Q: What does ML-r2SCAN+rVV10 with HSE06 band edges give for the RuO2 (110)/monolayer PdSe2 contact (remark: this method failed a lab check)?
A: The n-type barrier height is 1.33 eV.

Q: What does ML-r2SCAN+rVV10 with HSE06 band edges give for the IrTe2/monolayer Bi2Se3 contact (remark: this method failed a lab check)?
A: The n-type barrier height is -0.40 eV.